Within ML-r2SCAN, crystalline Au3V on amorphous ZrO2 (remark: a learned potential made the glass; this method failed a lab check) is found to have an effective work function (EWF) of 4.4 eV.
Within ML-r2SCAN+rVV10 with HSE06 band edges, Tl(0001) on LiNbO3(11−20) (lithium niobate structure) is found to have an n-SBH of 0.6 eV.
Nd3MnInNa7 (P-1) was studied in ML-HSE06 (remark: 4f levels left out), where its predicted band-gap energy equals 0.0 eV.
Within ML-r2SCAN, the (001) surface of Ba2Pt3 (Cmce) is found to have a WF of 2.1 eV.